Crystal & Symmetry & Functional & Result \\
\hline
Ba$_{15}$Zn$_4$BeO$_{20}$ (barium zinc beryllium oxide) & P1 & ML-r2SCANh, of the electrons alone, at long wavelengths & refractive index (RI) 1.9 \\
La$_2$H$_2$BrCl$_3$ & P3m1 & ML-r2SCAN+rVV10 shifted to the HSE06 gap & theoretical maximum power conversion efficiency of a 0.5 μm thick solar cell from direct absorption 0 % \\